Estimates from a network trained on simulations for real and hypothetical materials (not simulated directly).

- La3 Nb1 O7 [C2221]: ML-DFT (r2SCAN) hole mass 2.5 m_e
- Co1 Gd1 O6 Te1 [P312]: ML-r2SCAN+U hole mass 6 m_e
- CoAl(110) coating on NaTaO3(001): ML-r2SCAN+rVV10 (remark: this method failed a lab check) work of separation 1.2 J/m²
- As1 O6 Y3 [R-3]: ML-r2SCAN+U (remark: without LO-TO splitting) top optical phonon 639 cm⁻¹
- 3C-Ag, dilute Zr dopant: ML-DFT (r2SCAN) heat of solution from its element 0.4 eV
- amorphous Sb0.28Se0.72: ML-r2SCAN+D3 (remark: a learned potential made the glass) formation energy -0.1 eV/atom
- Pd3 Sn1 Sr2 [P1]: ML-DFT (r2SCAN) shear modulus 24 GPa
- SrBi3 [C2/m]: ML-DFT (r2SCAN) plasma frequency 3.2 eV
- Co8 P5 Pr1 [Pmmn]: ML-DFT (r2SCAN) bulk modulus 200 GPa
- Cl1 Fe1 I1 [Pnma]: ML-DFT (r2SCAN) (remark: without LO-TO splitting) top optical phonon 252 cm⁻¹
- amorphous Y0.9Si0.1O1.33N0.15 on 4H-SiC: ML-r2SCAN with hybrid band edges (remark: a learned potential made the glass; this method failed a lab check) electron barrier 0.3 eV
- amorphous ZnO on Ge: ML-r2SCAN with hybrid band edges (remark: a learned potential made the glass; this method failed a lab check) electron barrier 0.0 eV
- Ni1 S3 Sn1 Ti1 [P21/m], temperature: 300: ML-r2SCAN+rVV10 mean lattice thermal conductivity with one isotope of each element at 300 K by the Boltzmann equation in r2SCAN 1.8 W/(m K)
- V2Ga5 deposited on AlN(10-10): ML-DFT (r2SCAN) interface energy 2.2 J/m²
- Pm-3m FeCo(110) on Pmc21 InGaN2(010) [wurtzite (10-10)]: ML-r2SCAN+rVV10 with HSE06 band edges (remark: this method failed a lab check) electron barrier 0.0 eV
- V(110) on CdF2(111) (fluorite structure): ML-r2SCAN+rVV10 with HSE06 band edges electron barrier 0.2 eV
- InxAl1−xP (x = 0.5)/In0.5625Al0.4375As0.4375P0.5625 heterojunction, coherently strained to (001)-oriented InAs: ML-HSE06+SOC (remark: this method failed a lab check) electron barrier from the first layer into the second 0.0 eV
- BiGaO3/KNbO3 heterojunction, coherently strained to (001)-oriented La0.5Bi0.5Sc0.5Lu0.5O3: an ML model of a dielectric-dependent hybrid+SOC (remark: this method failed a lab check) electron barrier from the first layer into the second -0.7 eV
- As3 Ga5 S3 [Pmm2], Cu-for-S substitution (Cu_{S}), in the growth limit that most favours this defect: ML-r2SCAN with HSE06 band edges (remark: further charges may be stable) formation energy with Fermi level in mid gap 1.2 eV
- NdSb(100) contact on CuRhO2(10-14): ML-r2SCAN+rVV10 with HSE06 band edges (remark: this method failed a lab check; 4f levels left out) electron barrier 1.1 eV
- BiSbTe3 bilayer: ML-r2SCAN+rVV10 (remark: this method failed a lab check) work of separation 0.31 J/m²
- monoclinic Ba2BiTaO6: ML-DFT (r2SCAN) mean electron mass 0.6 electron masses
- film of NbAu2(11-20) on hexagonal La(0001): ML-r2SCAN+rVV10 (remark: this method failed a lab check) work of separation 3.2 J/m²
- Ca0.5Pb0.5TiO3/LaInO3 on SrHfO3(001): an ML model of a dielectric-dependent hybrid+SOC (remark: this method failed a lab check) electron barrier from the first layer into the second 1.5 eV
- InAl4Sb5 [Imm2], interstitial Sb, in the growth that favours it most: ML-r2SCAN+rVV10 with HSE06 band edges (remark: further charges may be stable) formation energy with Fermi level in mid gap 3.0 eV
- Ca1 Mn2 O3 [P-3m1], (01-14) face: ML-r2SCAN+U ionization potential 3.6 eV
- Cl6 Fr1 K5 [C2/m]: ML-r2SCAN+rVV10 mean electron mass 0.4 electron masses
- Pb3AlO2 [Immm]: ML-r2SCAN+rVV10 plasma frequency 4.5 eV
- Ca2 K1 Li3 O8 Ti2 [I4cm]: ML-DFT (r2SCAN) hole mass 1.9 m_e
- PtTe2(0001) contact on Pb2O3(10-1): ML-r2SCAN+rVV10 with HSE06 band edges (remark: this method failed a lab check) electron barrier 0.3 eV
- HfTe2 bilayer: ML-r2SCAN+rVV10 (remark: this method failed a lab check) work of separation 0.31 J/m²
- AlTlB6O12 [Cc]: ML-DFT (r2SCAN) estimated band gap 2.8 eV